Estimates for ideal, clean interfaces

ML-estimated r2SCAN+rVV10 predicts that Pb(111)/Ti₂Se(110) has a work per unit area to separate the interface into two free surfaces of 2.02 J/m2.

ML-estimated r2SCAN+rVV10 predicts that Na(110) deposited on diamond-type C(111) (remark: this method failed its lab check) has a reversible work per unit area to separate the interface into two free surfaces of 0.88 J/m2.

ML-estimated r2SCAN+rVV10 gives Ti₃B₄(001)/YPd₃(110) a work per unit area to separate the interface into two free surfaces of 3.68 J/m2.

ML-estimated r2SCAN+rVV10 gives BaPdS₂(110)/SrIn₂O₄(100) a work per unit area to separate the interface into two free surfaces of 1.12 J/m2.

ML-estimated r2SCAN+rVV10 gives Ti₂AlC(0001)/HoTl(110) a work per unit area to separate the interface into two free surfaces of 3.03 J/m2.

ML-estimated r2SCAN+rVV10 gives Fm-3m Ni(111) on C2/m TaSb2(20-1) a work per unit area to separate the interface into two free surfaces of 2.59 J/m2.

ML-estimated r2SCAN+rVV10 gives HoTl(111)/4H SiC(0001)A (remark: this method failed a lab check: work of separation) a work per unit area to separate the interface into two free surfaces of 3.74 J/m2.

ML-estimated r2SCAN+rVV10 predicts that Pd₃S(001)/ε-GaSe(0001) (remark: this method failed a lab check: work of separation) has a work per unit area to separate the interface into two free surfaces of 0.86 J/m2.

ML-estimated r2SCAN+rVV10 predicts that WSi₂(101)/LiGa(110) has a work per unit area to separate the interface into two free surfaces of 1.97 J/m2.

ML-estimated r2SCAN+rVV10 gives Tb(101̄1)/TiSi(001) a work per unit area to separate the interface into two free surfaces of 3.07 J/m2.

ML-estimated r2SCAN+rVV10 predicts that Pd₃S(111)/ZrSi(001) has a work per unit area to separate the interface into two free surfaces of 4.06 J/m2.

ML-estimated r2SCAN+rVV10 predicts that ZrRh₃(111)/LaCu₂(0001) has a work per unit area to separate the interface into two free surfaces of 3.45 J/m2.

ML-estimated r2SCAN+rVV10 gives NdZn(110)/AgAlS₂(101) (remark: this method failed a lab check: work of separation) a work per unit area to separate the interface into two free surfaces of 1.78 J/m2.

ML-estimated r2SCAN+rVV10 gives VB(010)/Cu₂HgSiS₄(010) (remark: this method failed a lab check: work of separation) a work per unit area to separate the interface into two free surfaces of 2.12 J/m2.

ML-estimated r2SCAN+rVV10 gives CrSb(0001)/Gd₂BiO₂(101) a work per unit area to separate the interface into two free surfaces of 2.28 J/m2.

ML-estimated r2SCAN+rVV10 predicts that NbFeSb(110)/Ba₂In₂O₅(100) has a work per unit area to separate the interface into two free surfaces of 2.76 J/m2.